film of rhombohedral NaNO3(10-14) on cubic Na2O(110) | ML-r²SCAN+rVV10 with HSE06 band edges | valence-band offset (NaNO3 minus Na2O) -2.77 eV
film of cubic KCl(100) on trigonal La2O3(0001) | ML-r²SCAN+rVV10 with HSE06 band edges | valence-band offset (KCl minus La2O3) -1.37 eV
film of hexagonal MoSe2(0001) on monoclinic ScAl3N4(010) [wurtzite (11-20)] | ML-r²SCAN+rVV10 with HSE06 band edges | valence-band offset (MoSe2 minus ScAl3N4) 0.83 eV
Pnma CuSbS2(001) on F-43m BAs(110) | ML-r²SCAN+rVV10 with HSE06 band edges | valence-band offset (CuSbS2 minus BAs) -0.59 eV
Fm-3m CaO(100) on I41/a SrAu2O4(110) | ML-r²SCAN+rVV10 with HSE06 band edges | valence-band offset (CaO minus SrAu2O4) 0.10 eV
film of cubic SrZrO3(110) on orthorhombic Sr2Ta2O7(010) | ML-r²SCAN+rVV10 with HSE06 band edges | valence-band offset (SrZrO3 minus Sr2Ta2O7) 0.81 eV
film of tetragonal SnO2(110) on cubic InP(110) | ML-r²SCAN+rVV10 with HSE06 band edges | valence-band offset (SnO2 minus InP) -2.36 eV
film of rhombohedral RbSmO2(10-14) on cubic LaAlO3(110) | ML-r²SCAN+rVV10 with HSE06 band edges (remark: 4f levels left out) | valence-band offset (RbSmO2 minus LaAlO3) 0.88 eV
film of cubic CdS(110) on trigonal MgAl2C2(0001) | ML-r²SCAN+rVV10 with HSE06 band edges | valence-band offset (CdS minus MgAl2C2) -1.39 eV
film of tetragonal Ga2AsP(001) [zincblende (100)] on orthorhombic BaCu2S2(100) | ML-r²SCAN+rVV10 with HSE06 band edges | valence-band offset (Ga2AsP minus BaCu2S2) 0.18 eV
film of orthorhombic Ta3N5(110) on HfO2(001) (Pbca) | ML-r²SCAN+rVV10 with HSE06 band edges | valence-band offset (Ta3N5 minus HfO2) 2.34 eV
Fm-3m BaO(100) on I-42m Cu2WS4(001) | ML-r²SCAN+rVV10 with HSE06 band edges | valence-band offset (BaO minus Cu2WS4) 1.18 eV
film of orthorhombic CsO(011) on hexagonal GaN(11-20) | ML-r²SCAN+rVV10 with HSE06 band edges | valence-band offset (CsO minus GaN) 2.18 eV
film of rhombohedral RbTmO2(0001) on rhombohedral LiRhO2(0001) | ML-r²SCAN+rVV10 with HSE06 band edges (remark: 4f levels left out) | valence-band offset (RbTmO2 minus LiRhO2) -0.53 eV
film of monoclinic Al2O3(100) on trigonal SnS2(0001) | ML-r²SCAN+rVV10 with HSE06 band edges | valence-band offset (Al2O3 minus SnS2) -0.54 eV
film of cubic MgS(100) on orthorhombic LaYO3(110) | ML-r²SCAN+rVV10 with HSE06 band edges | valence-band offset (MgS minus LaYO3) 1.02 eV